Surrogate-model predictions

ML-HSE06 predicts that Nb on Ga's site next to a vacancy of O in β-Ga2O3 (space group C2/m) has a pairing energy (energy cost of separating the pair) for neutral defects of 0.18 eV.
ML-HSE06 gives a carbon-on-zirconium substitution paired with a lanthanum-on-hafnium substitution (C_Zr–La_Hf) in ordered Hf0.5Zr0.5O2 (space group Pc, #7) (modeled as an ordered alloy) a pairing energy (energy cost of separating the pair) for neutral defects of 1.38 eV.